Provenance: each value below was estimated by a machine-learned model emulating the named method, and none was calculated or measured. Some random noise has been added.

According to ML-r²SCAN, the relaxed separation work for a film of RuAl(110) on TaB(111) (CrB type) with S at a dose of 2.9e14 cm^-2 at the interface (remark: not checked against measurements) equals 2.4 J/m².
Q: What is the ML-r2SCAN+rVV10 relaxed work of separation (impurity left on the energetically preferred surface) for Pt(111) on SiO2(101) (α-cristobalite structure) with 0.50 ML of Cr trapped beneath the film (remark: this method failed a lab check: a work of adhesion's change between two substrates)? A: 0.90 J/m².
The impurity-modified work of separation that ML-r2SCAN+rVV10 assigns to a film of Ag(111) on Ca-terminated CaTiO3(010) (orthorhombic perovskite type) with 2.6 atoms/nm² of C at the interface (remark: this method failed a lab check: a work of adhesion's change between two substrates) is about 0.78 J/m².
Density functional theory with ML-r²SCAN puts the relaxed work of adhesion for an interface holding 11.3 F atoms per square nanometre between Bi(0001) and Al-terminated V2AlC(0001) (211 MAX type) (remark: not checked against measurements) at 0.2 J/m².
